ML-DFT (r2SCAN) gives the (10-11) face of AsZr (No. 194) a surface energy σ of 1.36 J m-2.
ML-r²SCAN+rVV10 with HSE06 band edges predicts that monolayer MoSi2N4 on NiSi2(110) (remark: this method failed a lab check) has a Schottky barrier to the conduction band of 0.93 eV.
ML-hybrid DFT (HSE06) gives BaCdO2 (No. 43) an electronic part of the relative permittivity (ε_el) of 3.91.
ML-r²SCAN+rVV10 predicts that C16H12N2O3 (No. 2) has a formation energy per atom of -0.13 eV/atom.
ML-r²SCAN+U predicts that the (012) face of Li2V2P6O18·14H2O (No. 1) has an ionisation energy of 5.66 eV.
ML-r²SCAN with HSE06 band edges predicts that Nb3In on a ZnO(0001) substrate (remark: this method failed a lab check) has a Schottky barrier to the conduction band of -0.55 eV.
ML-r²SCAN+rVV10 predicts that B6P(10-11) (R-3m)/Ba2TiSi2O8(110) (P4bm), lattice match 2 (remark: this method failed a lab check) has an ideal work of separation of 1.53 J m-2.
an ML model of a learned potential predicts that non-crystalline Ge3Sb12Se80Si5 has a dens. of 4.32 g/cm^3.
ML-HSEsol gives Al3CdP3Se (No. 31) a static dielectric constant κ of 9.5.
ML-r²SCAN+rVV10 with HSE06 band edges predicts that the SrF2(111) (Fm-3m)/Cu2ZnSnS4(100) (I-4) heterojunction has a valence band offset E_v(film) − E_v(substrate) of -3.63 eV.
ML-HSE06 on a learned potential's paths predicts that diffusion of interstitial arsenic in Al2AsSb (No. 115) (path: the easiest) has a migration barrier of 0.89 eV.
ML-r²SCAN+rVV10 gives C6H16N2O6 (No. 4) an electron effective mass of 6.7 m0.
ML-r²SCAN+rVV10 with HSE06 band edges predicts that monolayer PdSe2 on PtTe2 (remark: this method failed a lab check) has a Schottky barrier to the conduction band of 0.77 eV.
ML-DFT (r2SCAN) gives the (210) surface of Y3Cr2N (P4132) a work function Φ of 3.04 eV.
ML-r²SCAN and r²SCAN+rVV10 gives Cl4Cs2Pt (No. 123) an electronic part of the relative permittivity (ε_el) of 2.66.
ML-hybrid DFT (HSE06) gives an oxygen self-interstitial in Hf3O8Si (No. 121) (remark: further charges may be stable) a (+1/0) CTL above the VBM of 1.02 eV.
ML-DFT (r2SCAN) predicts that Ca2SbRuO6 (P21/c) has an electron effective mass of 8.7 m0.
ML-r²SCAN+rVV10 with HSE06 band edges gives K3Sb(10-10) (P6_3/mmc) contacted by Ta2N(11-2-1) (P-31m), lattice match 2 (remark: this method failed a lab check) a Schottky barrier to the conduction band of -0.24 eV.
ML-r²SCAN+rVV10 with HSE06 band edges predicts that the Si2N2O(110) (Cmc2_1)/GeSb2Te4(0001) (R-3m) heterojunction has a valence band offset E_v(film) − E_v(substrate) of -1.93 eV.
ML-r²SCAN+rVV10 predicts that BaBiSbAs3Pd7 (R-3m) has a bulk modulus of 101 GPa.
ML-DFT (r2SCAN) gives Hg in Ag at 750 K a grain boundary segregation free energy of -0.13 eV.
ML-r²SCAN+rVV10 with HSE06 band edges gives lead substituting for bismuth in trigonal Bi2Br9Cs3 (in the growth that favours it most) (remark: further charges may be stable) a defect formation energy with E_F halfway between the VBM and CBM of 0.24 eV.
ML-r²SCAN+rVV10 predicts that RhS3Y (No. 62) has a formation energy per atom of -1.49 eV/atom.
ML-r²SCAN+rVV10 gives SrZrSb2 (R-3m) a Drude plasma frequency of 2.37 eV.